Estimates for ideal, clean interfaces

## hexagonal Mo2GaC(10-10) deposited on trigonal Co2AlSi2(11-20)
ML-r²SCAN+rVV10 results
work of separation: 2.15 J/m²

## tetragonal BaO2(001) deposited on chalcopyrite CaGeN2(001)
ML-r²SCAN+rVV10 results
work of separation: 1.03 J/m²

## B2 HoMg(110) deposited on antifluorite Be2C(111)
ML-r²SCAN+rVV10 results
remark: this method failed a lab check: work of separation
work of separation: 1.28 J/m²

## fcc Cu(110) deposited on orthorhombic PdGe(101)
ML-r²SCAN+rVV10 results
work of separation: 2.87 J/m²